Estimated by a model fitted to DFT

When one Sc atom in place of a host Hf atom directly beside substitutional Re on the Hf site in ferroelectric orthorhombic HfO2 is calculated with estimated HSE06 (remark: shallow levels aren't counted), the -4/-5 level, VBM-referenced is 5.64 eV.

We ran ML-HSE06 on the nearest-neighbour configuration of the La-on-Mg substitution and substitutional Ba on the Mg site in MgO [Fm-3m] (remark: shallow levels aren't counted) and found that its location of ε(0/-1) above the valence band edge is 6.51 eV.